According to ML-HSE06, on the structure from r2SCAN+rVV10, BaAg2GeTe4 (space group I222) has a high-frequency dielectric constant (HSE06) of 8.7.
At the ML model of a dielectric-dependent hybrid + SOC level, β-Al0.5In0.5GaO3/β-Ga2O3 on β-Al0.75Ga1.25O3(−201) (remark: this method failed a lab check) shows a VBM of the first layer relative to the second layer of 0.46 eV.
According to ML-DD-r2SCANH with spin-orbit coupling, triclinic Ca9In8O24Sr3 (space group P-1, No. 2) has a predicted bandgap energy of 4.80 eV.
At the ML-r2SCAN level, Rh on 4H-SiC(0001) shows an areal energy density of the interface of -0.63 J/m².
According to ML-HSE06, a substitutional Er impurity at the Cd site in monoclinic CdCu2GeSe2Te2 (space group C2, No. 5) (remark: further charges may be stable; 4f levels left out) has an E(0/+1) - E_VBM of 0.77 eV.
According to ML-r2SCAN+rVV10, the (11-21) surface of YAs (space group P-6m2) has a surface formation energy of 1.21 J/m².
According to ML-r2SCAN, a (001)-oriented tetragonal AlCuFe surface (space group P4/nmm, No. 129) has a surface formation energy of 1.73 J/m².
At the ML-HSE06 + SOC level, In0.5Ga0.5As/InAs0.75P0.25 on InP(001) (remark: this method failed a lab check) shows a CBM of the second layer relative to the first layer of -0.06 eV.
According to ML-HSE06, a substitutional Bi impurity at the Ge site in cubic GeMg2 (space group Fm-3m, No. 225) (remark: further charges may be stable) has an E(0/+1) - E_VBM of 0.52 eV.
According to ML-r2SCAN with HSE06 band edges, a ZrOs2/AlN(10-10) stack (remark: this method failed a lab check) has a barrier height ΦBn of 2.73 eV.
At the ML-r2SCAN+rVV10 level, triclinic As2Cs2I2KRb (space group P-1, No. 2) shows an average electron effective mass of 0.98 m_e.
According to ML-r2SCAN+rVV10 with HSE06 band edges, a CaTiO3(100)/rhombohedral Ga2O3(01-12) stack has a VBM of the film relative to the substrate of 0.01 eV.
At the ML-r2SCAN with hybrid band edges level, amorphous Si0.9Gd0.1O1.95 on monolayer WSe2 (remark: a learned potential made the glass; this method failed a lab check) shows a conduction band offset (insulator minus the semiconductor) of 2.26 eV.
According to ML-r2SCAN+rVV10, P–Se glass (4 at.% P and 96 at.% Se) (remark: a learned potential made the glass) has a density of 4.11 g cm⁻³.
At the ML-r2SCAN level, trigonal Ga16HNi8 (space group P3m1, No. 156) shows a ΔEf of -0.28 eV per atom.
According to ML-r2SCAN, the (012) surface of CdInAsTe (space group Pmn21) has a VBM depth below vacuum of 5.34 eV.
According to ML-DD-RSH-CAM, a Se-site vacancy in orthorhombic AuSe2Y (space group Ima2, No. 46) (remark: further charges may be stable) has an E(0/+1) - E_VBM of 0.50 eV.
At the ML-r2SCAN level, the (001) surface of Pt3W4 (space group I4/mmm) shows a surface formation energy of 2.02 J/m².
According to ML-r2SCAN, Ir3Cd deposited on a-Al2O3 (remark: a learned potential made the glass; this method failed a lab check) has a Φm,eff of 4.29 eV.
According to ML-DD-RSH-CAM, an O-site vacancy in 6H-Ba4O9Ta2 (space group P63/m, No. 176) (remark: further charges may be stable) has an E(0/+1) - E_VBM of 5.02 eV.
According to ML-r2SCAN on a learned potential's paths, Pt_i migration in tetragonal Pt (space group I4/mmm, No. 139) (path: the easiest) has a migration energy of 0.62 eV.
According to ML-r2SCAN with HSE06 band edges, an YIr2/InAlP2(110) stack (remark: this method failed a lab check) has a barrier height ΦBn of 0.94 eV.
According to ML-PBEsol, HfTaN3 (space group Pmn21) has a bulk modulus B of 262 GPa.
At the ML-r2SCAN+rVV10 level, triclinic S5Tl3 (space group P-1, No. 2) shows an elastic shear modulus of 7.9 GPa.
At the ML-r2SCAN level, tetragonal Mg2Mn3Pa4Si5Tb (space group P-4m2, No. 115) (remark: 4f levels left out) shows a predicted bandgap energy of 0.00 eV.
At the ML-r2SCAN+rVV10 level, monoclinic ClH2InS2 (space group P21/m, No. 11) shows an effective mass of holes of 1.37 m_e.
At the ML-r2SCAN level, a (110)-oriented tetragonal Ag4Hf surface (space group I4/m, No. 87) shows a workfunction of 4.32 eV.
At the ML-r2SCAN level, Ti3CoPt2Ga2Sn (space group Amm2) shows a free-carrier plasma frequency of 1.56 eV.
At the ML-r2SCAN, quasi-harmonic to first order level, Ti6Nb6Al5Ga8 (space group Fd-3m) shows a mean linear thermal expansion coefficient at 300 K from r2SCAN of 8.9 ppm/K.
At the ML-r2SCAN+rVV10 level, Mg(10-10) deposited on trigonal GeO2(10-10) (remark: this method failed a lab check) shows an interface separation energy of 3.13 J/m².
According to ML-HSE06 on a learned potential's paths, Cu_i migration in monoclinic Cu5O4Y (space group C2/c, No. 15) (ion charge: 2, path: the easiest) has a migration energy of 0.29 eV.
According to ML-r2SCAN, triclinic Ge3N6W (space group P1, No. 1) has a predicted bandgap energy of 1.80 eV.